Surrogate-model predictions

1. wurtzite BeO (space group P6_3mc), diffusion of O-site C via O vacancies, q = -2: ML-estimated DFT-r2SCAN migration barrier 5.23 eV